ML estimates (not first-principles results)

Task: estimate the ML-HSE06 result for a-Si0.48Sr0.43Ti0.09O1.433N0.091 (remark: a learned potential made the glass).
Answer: estimated bandgap with tail states 4.26 eV